Formula, Symmetry, Case, Method, Ionization potential (IP) [eV]
Na₃AlAs₂, P2₁/c, "(111) face, from the bulk band edges", ML-r²SCAN+rVV10, 3.24
PbMgGa₂O₅, P2₁/c, "(100) face, from the bulk band edges", ML-r²SCAN+U, 5.76